Surrogate-model predictions

surrogate r²SCAN+rVV10 predicts that Pd₃Te₂ (010) deposited on cobalt distannide (110) has a work of separation of 1.96 J/m².
surrogate r²SCAN+rVV10 gives V₃B₂ (110) deposited on scandium niobate (110) (remark: this method failed a lab check: work of separation) a work of separation of 2.73 J/m².
surrogate r²SCAN+rVV10 predicts that Fd-3m LuIr2(110) on Pnma SnSe(100) (remark: this method failed a lab check: work of separation) has a work of separation of 2.32 J/m².
surrogate r²SCAN+rVV10 gives copper gallium sulfide (101) deposited on InGaN₂ (100) [wurtzite (11-20)] a work of separation of 1.07 J/m².
surrogate r²SCAN+rVV10 gives nickel(II) sulfide (11-20) deposited on Zr₂InN (0001) a work of separation of 4.1 J/m².
surrogate r²SCAN+rVV10 gives P63/mmc Ta4AlC3(0001) on P63mc ZnO(0001)A (remark: this method failed a lab check: work of separation) a work of separation of 4.11 J/m².
surrogate r²SCAN+rVV10 gives Y₅Ge₃ (10-10) deposited on cubic strontium zirconate (100) (remark: this method failed a lab check: work of separation) a work of separation of 1.84 J/m².
surrogate r²SCAN+rVV10 predicts that Pd₃Sn (111) deposited on calcium (110) has a work of separation of 2.21 J/m².
surrogate r²SCAN+rVV10 gives Fm-3m DyH2(111) on I-42m Cu2CdGeTe4(001) (remark: this method failed a lab check: work of separation) a work of separation of 1.15 J/m².
surrogate r²SCAN+rVV10 gives YIr₂ (111) deposited on cubic hafnium oxide (111) (remark: this method failed a lab check: work of separation) a work of separation of 1.89 J/m².
surrogate r²SCAN+rVV10 gives iron (110) deposited on PdCoO₂ (0001) a work of separation of 5.08 J/m².
surrogate r²SCAN+rVV10 predicts that SrPd₂ (111) deposited on calcium (100) has a work of separation of 1.65 J/m².
surrogate r²SCAN+rVV10 gives F-43m YNiSb(110) on P42/mnm ZnF2(100) a work of separation of 1.62 J/m².
surrogate r²SCAN+rVV10 predicts that tantalum diboride (10-11) deposited on barium fluoride (110) (remark: this method failed a lab check: work of separation) has a work of separation of 0.87 J/m².
surrogate r²SCAN+rVV10 gives P21/c MoO2(10-1) on Fdd2 PtF4(100) (remark: this method failed a lab check: work of separation) a work of separation of 1.48 J/m².
surrogate r²SCAN+rVV10 predicts that I4/mmm NbGa3(101) on P42/mnm MoO2(001) has a work of separation of 1.72 J/m².
surrogate r²SCAN+rVV10 gives Pnnm CaBr2(100) on F-43m LuNiSb(100) a work of separation of 0.9 J/m².
surrogate r²SCAN+rVV10 gives AuSn₄ (001) deposited on indium vanadate (010) (remark: this method failed a lab check: work of separation) a work of separation of 1.04 J/m².
surrogate r²SCAN+rVV10 predicts that zirconium monosilicide (001) deposited on silicon ditelluride (0001) has a work of separation of 1.59 J/m².
surrogate r²SCAN+rVV10 predicts that C2/m NbTe2(20-1) on P63/mmc Mo2GaC(0001) has a work of separation of 2.21 J/m².
surrogate r²SCAN+rVV10 gives ThRh₃ (110) deposited on rhodium trifluoride (10-14) (remark: this method failed a lab check: work of separation) a work of separation of 3.55 J/m².
surrogate r²SCAN+rVV10 predicts that PtSn₂ (111) deposited on Ba₂NF (10-14) (remark: this method failed a lab check: work of separation) has a work of separation of 1.11 J/m².
surrogate r²SCAN+rVV10 gives Fm-3m Ir(110) on Pbcn V2C(110) a work of separation of 6.95 J/m².
surrogate r²SCAN+rVV10 gives Nb₃Pt (110) deposited on pentatitanium trisilicide (10-10) a work of separation of 5.36 J/m².
surrogate r²SCAN+rVV10 predicts that tungsten ditelluride (001) deposited on sodium peroxide (0001) (remark: this method failed a lab check: work of separation) has a work of separation of 0.38 J/m².
surrogate r²SCAN+rVV10 gives P4/mmm TiAl(001) on Fd-3m SrPd2(100) a work of separation of 3.63 J/m².
surrogate r²SCAN+rVV10 predicts that PtSb (10-10) deposited on α-W (110) has a work of separation of 2.79 J/m².
surrogate r²SCAN+rVV10 predicts that copper dialuminide (211) deposited on ruthenium aluminide (100) has a work of separation of 5.59 J/m².
surrogate r²SCAN+rVV10 gives titanium disilicide (001) [Fddd] deposited on Hf₅Al₃N (0001) a work of separation of 3.41 J/m².
surrogate r²SCAN+rVV10 gives yttrium monoselenide (100) deposited on Co₂Al₉ (001) a work of separation of 1.76 J/m².
surrogate r²SCAN+rVV10 predicts that Bi₂Al₄O₉ (001) deposited on hafnium triselenide (101) has a work of separation of 0.28 J/m².
surrogate r²SCAN+rVV10 predicts that PdHg (101) deposited on Y₂BiO₂ (103) has a work of separation of 1.22 J/m².